Surrogate-model predictions

P63/mmc Mg(0001) on Fddd RuGa2(010) by estimated r2SCAN+rVV10 (remark: this method failed a lab check: work of separation) -> work of separation 2.2 J/m²
rhombohedral Ni3S2 (21-31)/cubic BaSnO3 (110) by estimated r2SCAN+rVV10 (remark: this method failed a lab check: work of separation) -> work of separation 0.9 J/m²
cubic ZrRu (111)/cubic LaRh2 (111) by estimated r2SCAN+rVV10 -> work of separation 3.1 J/m²
orthorhombic ZrGe (001)/cubic Na2O (110) by estimated r2SCAN+rVV10 (remark: this method failed a lab check: work of separation) -> work of separation 1.8 J/m²
cubic YbHg (100)/tetragonal Y2BiO2 (001) by estimated r2SCAN+rVV10 -> work of separation 2.2 J/m²
P6/mmm NdGa2(0001) on Cmcm V2B3(010) by estimated r2SCAN+rVV10 -> work of separation 3.5 J/m²
monoclinic NdS2 (100)/orthorhombic LaInO3 (001) by estimated r2SCAN+rVV10 -> work of separation 1.2 J/m²
Immm Nb3B4(001) on R-3m MgAl2Se4(0001) by estimated r2SCAN+rVV10 (remark: this method failed a lab check: work of separation) -> work of separation 1.1 J/m²
cubic ScB12 (110)/cubic CsBr (110) by estimated r2SCAN+rVV10 (remark: this method failed a lab check: work of separation) -> work of separation 0.7 J/m²
Pm-3m Ti3AlN(110) on P42/nmc HfO2(100) by estimated r2SCAN+rVV10 (remark: this method failed a lab check: work of separation) -> work of separation 2.6 J/m²
orthorhombic TiGe2 (111)/orthorhombic Li2PdO2 (011) by estimated r2SCAN+rVV10 (remark: this method failed a lab check: work of separation) -> work of separation 0.7 J/m²
orthorhombic PdS2 (001)/tetragonal ZnGeAs2 (100) by estimated r2SCAN+rVV10 -> work of separation 0.4 J/m²
tetragonal Pt2Si (112)/orthorhombic SrRuO3 (010) by estimated r2SCAN+rVV10 -> work of separation 1.9 J/m²
cubic RuSi (100)/tetragonal BaAu2O4 (112) by estimated r2SCAN+rVV10 -> work of separation 3.3 J/m²
R-3m Sr2NI(0001) on I222 Ag2BaSnSe4(010) by estimated r2SCAN+rVV10 -> work of separation 0.7 J/m²
cubic TiRe (110)/cubic RuTe2 (110) by estimated r2SCAN+rVV10 (remark: this method failed a lab check: work of separation) -> work of separation 3.4 J/m²
I4/mmm Pt2Si(112) on P-43m Cu3TaSe4(100) by estimated r2SCAN+rVV10 (remark: this method failed a lab check: work of separation) -> work of separation 1 J/m²
Cr (110) on paratellurite-structured TeO2 (101) by estimated r2SCAN+rVV10 (remark: this method failed a lab check: a work of adhesion's change between two substrates) -> work of separation 3.5 J/m²
Pm-3m TmTl(100) on I4/m Ba2CaWO6(110) by estimated r2SCAN+rVV10 (remark: this method failed a lab check: work of separation) -> work of separation 2.6 J/m²
cubic Nb3Sn (111)/cubic InTe (111) by estimated r2SCAN+rVV10 -> work of separation 2.5 J/m²
cubic Ac (111)/orthorhombic Cu2CdSiS4 (110) by estimated r2SCAN+rVV10 (remark: this method failed a lab check: work of separation) -> work of separation 1.4 J/m²
tetragonal ZrAl3 (001)/hexagonal ZnS (10-10) [4H polytype] by estimated r2SCAN+rVV10 (remark: this method failed a lab check: work of separation) -> work of separation 1.3 J/m²
tetragonal Ba2Nb5O9 (001)/cubic ErAs (100) by estimated r2SCAN+rVV10 -> work of separation 1.8 J/m²
tetragonal Zr3Si (100)/rhombohedral Ba2NF (10-14) by estimated r2SCAN+rVV10 (remark: this method failed a lab check: work of separation) -> work of separation 1.9 J/m²
cubic Mo (110)/tetragonal CuAlS2 (110) by estimated r2SCAN+rVV10 (remark: this method failed a lab check: work of separation) -> work of separation 2.2 J/m²
P4mm PbTiO3(210) on F-43m CdSe(110) by estimated r2SCAN+rVV10 -> work of separation 0.7 J/m²
P63/mmc ZrNi3(10-11) on P63/mmc Zr(10-10) by estimated r2SCAN+rVV10 -> work of separation 4.9 J/m²
hexagonal Mg (0001)/monoclinic CuAl (11-2) by estimated r2SCAN+rVV10 -> work of separation 1.8 J/m²
tetragonal InBi (001)/cubic LaRu2 (100) by estimated r2SCAN+rVV10 -> work of separation 1.8 J/m²
R3m InSe(0001) on Pbam Pb3O4(110) by estimated r2SCAN+rVV10 -> work of separation 0.3 J/m²
cubic Na (110)/tetragonal CuAu (001) by estimated r2SCAN+rVV10 -> work of separation 1.5 J/m²
cubic ScPt3 (111)/tetragonal SnO2 (101) by estimated r2SCAN+rVV10 (remark: this method failed a lab check: work of separation) -> work of separation 2.8 J/m²